Estimates, from a fitted model

# ML-estimated mean atomic volume [Å³]; ML-estimated linear thermal expansion coefficient [ppm/°C]; ML-estimated indentation hardness [HV]; ML-estimated coefficient of thermal conductivity [W/m·K]
yttrium copper antimonide YCuSb₂: 22.5 15.4 245 22.8
beryllium silver tin sulfide BeAg₂SnS₄: 20.9 6.9 278 0.87
thallium niobium bromide TlNb₄Br₁₁: 26.5 22.5 192 1.11
Sm₆Te₆Au₂Cl₂O₂₃: 16.18 10.6 509 1.25
Na₅Te₆Ga₂: 31.4 25.6 111 0.77
SiH₄(NF)₂: 9.10 23.4 194 2.82
Hg₅Pt₆ intermetallic: 18.09 12.0 212 42.5
RbZn2Cl5: 27.5 27.2 76 0.83
AsSbH₂F₁₀: 13.66 26.9 138 0.84
La₃Sc₀.₀₆Sb₀.₉₄I₃: 37.3 18.0 180 1.23
KLaCl4O12: 15.72 34.4 160 1.43
cubic LiMg₂ intermetallic (#227): 22.1 36.5 78 90
cerium iron gallium chloride Ce₁₀Fe₀.₂Ga₄.₈Cl₄: 26.8 16.8 269 1.21
Ag3Mg2IrO6: 12.12 7.9 608 3.49
HN₃: 10.90 46.6 84 3.22
cesium copper selenide Cs₄Cu₂₁Se₂₄: 21.9 24.4 109 3.25